Surrogate-model predictions

{"compound": "Pbam Ru5Si3(010)/I4/mmm Ba4As2O(001)", "method": "ML-estimated r2SCAN+rVV10", "remark": "this method failed a lab check: work of separation", "separation work [J m⁻²]": 1.91}
{"compound": "Pnnm CuSe2(010)/P63mc AlN(10-10)", "method": "ML-estimated r2SCAN+rVV10", "remark": "this method failed a lab check: work of separation", "separation work [J m⁻²]": 1.2}